# Properties predicted by machine learning for known or invented materials

ML-r2SCAN+rVV10 shifted to the HSE06 gap run on monoclinic Np2HgRb2Se6 (C2/m, no. 12) finished: ideal solar cell efficiency for a 0.5 μm thick absorber with direct absorption only = 22.3 %
ML-r2SCAN+rVV10 shifted to the HSE06 gap run on triclinic CuRbCl6 (P-1, no. 2) finished: ideal solar cell efficiency for a 0.5 μm thick absorber with direct absorption only = 22.5 %
ML-r2SCAN shifted to the HSE06 gap+SOC run on cubic ZnBi2S4 (Fd-3m, no. 227) finished: ideal solar cell efficiency for a 0.5 μm thick absorber with direct absorption only = 15.3 %
ML-r2SCAN shifted to the HSE06 gap run on triclinic RhMo3Bi3S12F6 (P-1, no. 2) finished: ideal solar cell efficiency for a 0.5 μm thick absorber with direct absorption only = 19.5 %
ML-r2SCAN+rVV10 shifted to the HSE06 gap run on rhombohedral Sn2CuSc2SbS8 (R-3, no. 148) finished: ideal solar cell efficiency for a 0.5 μm thick absorber with direct absorption only = 20.5 %
ML-r2SCAN+rVV10 shifted to the HSE06 gap run on Mg2HgZn2S5 (I-4m2) finished: ideal solar cell efficiency for a 0.5 μm thick absorber with direct absorption only = 10.7 %
ML-r2SCAN shifted to the HSE06 gap run on triclinic Y2Sr3TeO9 (P1, no. 1) finished: ideal solar cell efficiency for a 0.5 μm thick absorber with direct absorption only = 0.0 %
ML-r2SCAN+rVV10 shifted to the HSE06 gap run on Ag2TlPuCl6 (R3) finished: ideal solar cell efficiency for a 0.5 μm thick absorber with direct absorption only = 0.3 %